Approximate values from a learned model for known or invented materials

Hf2ScCu4Ge3 in P-4m2
functional: ML-r²SCAN
absorption of a small sphere in water (400 to 700 nm): 12.6 μm²/μm³

magnesium gold aluminum carbide (Mg4AuAlC2) in P-6m2
functional: ML-r²SCAN
absorption of a small sphere in water (400 to 700 nm): 18.2 μm²/μm³

MgSrIn6 intermetallic in P-6m2
functional: ML-r²SCAN
absorption of a small sphere in water (400 to 700 nm): 8.41 μm²/μm³

Pd2Rh3In intermetallic in P4/mmm
functional: ML-r²SCAN
absorption of a small sphere in water (400 to 700 nm): 14.4 μm²/μm³

Al8Ag8Pt21Au7 in C2/m
functional: ML-r²SCAN
absorption of a small sphere in water (400 to 700 nm): 18.9 μm²/μm³

lanthanum osmium phosphide (La2OsP) in Amm2
functional: ML-r²SCAN
absorption of a small sphere in water (400 to 700 nm): 14.4 μm²/μm³

Zr3Ti in P63/mmc
functional: ML-r²SCAN
absorption of a small sphere in water (400 to 700 nm): 11.6 μm²/μm³

MnInAl2 intermetallic in I4/mmm
functional: ML-r²SCAN
absorption of a small sphere in water (400 to 700 nm): 9.5 μm²/μm³

Mg2Ir3Ru in P63/mmc
functional: ML-r²SCAN
absorption of a small sphere in water (400 to 700 nm): 10.9 μm²/μm³

Zr2B in R3m
functional: ML-r²SCAN
absorption of a small sphere in water (400 to 700 nm): 16.0 μm²/μm³

zirconium iron carbide (Zr2Fe6C) in Fm-3m
functional: ML-r²SCAN
absorption of a small sphere in water (400 to 700 nm): 11.9 μm²/μm³

Rh2Cu2GeSi in P4mm
functional: ML-r²SCAN
absorption of a small sphere in water (400 to 700 nm): 14.0 μm²/μm³

Ba8Sr3In3PtRh in Pnma
functional: ML-r²SCAN
absorption of a small sphere in water (400 to 700 nm): 30.0 μm²/μm³

RuMnSn4 in I4/mcm
functional: ML-r²SCAN
absorption of a small sphere in water (400 to 700 nm): 10.0 μm²/μm³

TiCr6Mo2 intermetallic in C2/m
functional: ML-r²SCAN
absorption of a small sphere in water (400 to 700 nm): 8.11 μm²/μm³

scandium titanium antimonide (ScTi2Sb2) in P4/mbm
functional: ML-r²SCAN
absorption of a small sphere in water (400 to 700 nm): 15.1 μm²/μm³